Output of a DFT surrogate for possibly hypothetical materials (not first-principles results).

Ba2CdAs2 (space group Cmc21), V on Cd's site, in the growth that favours it most / ML-r²SCAN+rVV10 with HSE06 band edges (remark: further charges may be stable) / formation energy at the VBM for charge state +2 0.39 eV